These calculated values have been blurred a little, so none is exact

approximate HSE06 hybrid DFT run on alpha-quartz SiO2 [P3221], As on Si's site next to P on Si's site finished: complex binding energy ((As_Si-P_Si)^2+ from As_Si^1+ + P_Si^1+, > 0 is attractive) = -1.47 eV
approximate HSE06 hybrid DFT run on zinc-blende boron nitride, carbon substituting for nitrogen complexed with a nitrogen vacancy (remark: C_N–v_N can rearrange into a lower defect) finished: (0/1−) CTL above the VBM = 4.66 eV